Estimated by a model fitted to DFT

{"formula": "4H-SiC", "sg": "P63mc", "case": "interstitial F next to interstitial Li", "xc": "estimated HSE06", "remark": "shallow levels aren't counted", "transition level above valence band (+2/0) [eV]": 0.56}
{"formula": "HfZrO4", "sg": "Pc", "case": "Mg_Hf-Co_i pair, an ordered alloy", "xc": "ML-estimated HSE06", "remark": "shallow levels aren't counted", "(0/-1) level measured from the valence band maximum [eV]": 3.33}
{"formula": "rhombohedral LaAlO3", "case": "nitrogen at an oxygen site paired with yttrium in place of one lanthanum atom", "xc": "surrogate HSE06", "remark": "shallow levels aren't counted", "position of the +4/+3 level above the VBM [eV]": 0.48}
{"formula": "rutile SnO2", "case": "single O vacancy and one C atom in place of a host O atom on neighbouring sites", "xc": "ML-HSE06", "remark": "shallow levels aren't counted", "transition level for +2/+1 relative to the VBM [eV]": 2.24}
{"formula": "wurtzite AlN", "sg": "P63mc", "case": "boron substituting for aluminum paired with a Sn_Al substitution", "xc": "ML-HSE06", "remark": "shallow levels aren't counted", "position of the +1/-1 level above the VBM [eV]": 4.27}
{"formula": "alpha-quartz GeO2", "sg": "P3121", "case": "Ba_Ge substitutional defect as a nearest neighbour of C occupying one O site", "xc": "ML-estimated HSE06", "remark": "shallow levels aren't counted", "transition level above valence band (+1/0) [eV]": 2.87}
{"formula": "monoclinic HfO2", "sg": "P21/c", "case": "N occupying one O site directly beside an empty O lattice site", "xc": "ML-HSE06", "remark": "shallow levels aren't counted", "ε(+7/+6) above the valence band maximum [eV]": 0.21}
{"formula": "wurtzite GaN", "case": "tantalum on the gallium site next to a hydrogen interstitial", "xc": "ML-predicted HSE06", "remark": "shallow levels aren't counted", "location of ε(+3/+1) above the valence band edge [eV]": 1.63}
{"formula": "α-Al2O3", "sg": "R-3c", "case": "K_Al-Ta_Al pair", "xc": "ML-estimated HSE06", "remark": "shallow levels aren't counted", "0/-1 charge-state transition energy above the VBM [eV]": 5.67}
{"formula": "cubic GaP", "case": "empty Ga lattice site paired with Hf occupying one Ga site at nearest-neighbour distance", "xc": "ML-estimated HSE06", "remark": "shallow levels aren't counted", "transition level above valence band (+1/0) [eV]": 0.13}
{"formula": "zinc-blende ZnS", "case": "C in place of one Zn atom next to a V_S vacancy", "xc": "surrogate HSE06", "remark": "shallow levels aren't counted", "thermodynamic charge transition level (-1/-2) from the valence band [eV]": 2.92}
{"formula": "cubic Y2O3", "case": "Cu on the Y sublattice adjacent to P substituting for O", "xc": "ML-estimated HSE06", "remark": "shallow levels aren't counted", "transition level for -1/-2 relative to the VBM [eV]": 3.5}
{"formula": "α-quartz SiO2", "sg": "P3221", "case": "substitutional Se on the O sublattice beside a C atom occupying a Si site", "xc": "ML-estimated HSE06", "remark": "shallow levels aren't counted", "ε(+1/0) − E_V [eV]": 1.94}
{"formula": "monoclinic Ga2O3", "case": "Nb_Ga-F_i complex", "xc": "ML-predicted HSE06", "remark": "shallow levels aren't counted", "+2/+1 charge-state transition energy above the VBM [eV]": 0.37}
{"formula": "zinc-blende ZnSe", "sg": "F-43m", "case": "S_Se-Zr_Zn complex", "xc": "ML-estimated HSE06", "remark": "shallow levels aren't counted", "transition level above valence band (+2/+1) [eV]": 1.78}
{"formula": "bixbyite In2O3", "case": "I_O-W_In pair", "xc": "ML-predicted HSE06", "remark": "shallow levels aren't counted", "energy of the +6/+4 transition above the valence band top [eV]": 0.05}
{"formula": "InGaZnO4", "sg": "P2/m", "case": "nearest-neighbor pair of a Sn_Ga substitution and Re in place of one Ga atom, an ordered alloy", "xc": "ML-estimated HSE06", "remark": "shallow levels aren't counted", "thermodynamic charge transition level (+3/+2) from the valence band [eV]": 2}
{"formula": "hafnon, HfSiO4", "case": "Nb_Si-Si_Hf pair", "xc": "ML-estimated HSE06", "remark": "shallow levels aren't counted", "ε(+2/+1) referenced to the valence band edge [eV]": 0.34}
{"formula": "diamond", "case": "extra, interstitial F atom beside O on the C site", "xc": "ML-HSE06", "remark": "shallow levels aren't counted", "ε(-1/-2) above the valence band maximum [eV]": 5.24}
{"formula": "2H-WSe2", "sg": "P63/mmc", "case": "Ga_Se substitutional defect adjacent to a single Ga atom replacing Se", "xc": "ML-predicted HSE06", "remark": "shallow levels aren't counted", "transition level above valence band (-1/-2) [eV]": 1.22}
{"formula": "monoclinic ZrO2", "case": "first-neighbour pair formed by the F interstitial and one Te atom in place of a host O atom", "xc": "ML-estimated HSE06", "remark": "shallow levels aren't counted", "(+5/+3) level measured from the valence band maximum [eV]": 0.9}
{"formula": "wurtzite ZnO", "case": "complex of N in place of one O atom and a Sb_Zn substitution", "xc": "surrogate HSE06", "remark": "shallow levels aren't counted", "transition level above valence band (+2/+1) [eV]": 2.13}
{"formula": "bixbyite Sc2O3", "case": "Li on Sc's site next to interstitial H", "xc": "estimated HSE06", "remark": "shallow levels aren't counted", "thermodynamic charge transition level (0/-1) from the valence band [eV]": 0.89}
{"formula": "In0.5Ga0.5As, with In and Ga in alternate (001) planes (the real alloy is mostly random)", "case": "Sr_Ga-V_In complex", "xc": "estimated HSE06", "remark": "shallow levels aren't counted", "-1/-2 level, VBM-referenced [eV]": 0.53}